Machine-learning estimates, not calculations

Crystal	Symmetry	System	Method	Remark	Result
monoclinic HfO2	P21/c	In on Hf's site next to La on Hf's site	surrogate HSE06	-	association energy (Fermi level in the middle of the gap, energy released on pairing) -0.06 eV
silicon (Si)	-	F–N complex (FSi–NSi)	ML-HSE06	-	association energy (F_Si• + N_Si• -> (F_Si–N_Si)••, energy released on pairing) 2.96 eV
bixbyite yttrium oxide	#206	interstitial Ge (Geᵢ) diffusion, q=+2	ML-predicted HSE06	-	migration barrier 1.68 eV
beta-gallium oxide	-	Be–F complex (Be_Ga–Fᵢ)	ML-estimated HSE06	-	association energy (Be_Ga′ + Fᵢ× -> (Be_Ga–Fᵢ)′, energy released on pairing) 0.62 eV
bixbyite In2O3	Ia-3	vacancy of O next to interstitial Ni	estimated HSE06	shallow levels aren't counted	charge-state transition level (+4/+2) under the CBM 1.3 eV
aluminum nitride (AlN)	-	Sc–Y complex (ScAl–YAl)	estimated HSE06	-	association energy (Fermi level at the conduction band minimum, energy released on pairing) 0.06 eV
α-quartz silica	#154	vacancy-assisted diffusion of substitutional Br on O sites, q=+3	ML-r2SCAN	-	migration barrier 3.56 eV
LaAlO3	R-3c	N migration by the interstitial mechanism, rhombohedral, charge +1	ML-estimated r2SCAN	-	migration barrier 1.66 eV
germanium (Ge)	-	S–Cl complex (S_Ge–Clᵢ)	estimated HSE06	-	association energy (S_Ge× + Clᵢ× -> (S_Ge–Clᵢ)×, energy released on pairing) 1.64 eV
SiC	P63mc	N migration by the vacancy mechanism, 4H, on Si's site, paired with a vacancy of Si, charge -1	ML-estimated r2SCAN	-	migration barrier 6.26 eV
ordered zincblende As₂GaIn	#115	interstitial Si (Siᵢ) diffusion, q=+4	estimated r2SCAN	-	migration barrier 1.52 eV
IGZO (InGaZnO₄)	#10	P–W complex (PGa–WIn), ordered alloy phase	ML-HSE06	-	association energy (P_Ga•• + W_In••• -> (P_Ga–W_In)•••••, energy released on pairing) -1.34 eV